UFrCl6 (R-3m) / ML-r2SCAN+U+rVV10 / electron density-of-states effective mass: 11.3 m0
C28H40Si2 (P-1) / ML-r2SCAN+rVV10 / electron density-of-states effective mass: 6.0 m0
TaFeNi2O6 (R3) / ML-r2SCAN+U / electron density-of-states effective mass: 19.7 m0
Bi2S2HCl (Pmm2) / ML-r2SCAN+rVV10 / electron density-of-states effective mass: 0.65 m0
Np2NaTl3Te6 (C2/m) / ML-r2SCAN+rVV10 / electron density-of-states effective mass: 7.0 m0
ULuKS5 (Cmcm) / ML-r2SCAN+rVV10 / electron density-of-states effective mass: 10.7 m0
C5H9Cl4FeAs2 (P21) / ML-r2SCAN+rVV10 / electron density-of-states effective mass: 17.2 m0
Ga2YCsCl8 (R-3) / ML-r2SCAN+rVV10 / electron density-of-states effective mass: 5.6 m0
PbGeO4 (P21/c) / ML-r²SCAN / electron density-of-states effective mass: 0.183 m0
PdHgRb2F6 (Fm-3m) / ML-r²SCAN / electron density-of-states effective mass: 0.99 m0
Rb3B12H12I (R-3m) / ML-r²SCAN / electron density-of-states effective mass: 0.44 m0
Ta2Ca3O8 (C2/c) / ML-r²SCAN / electron density-of-states effective mass: 5.8 m0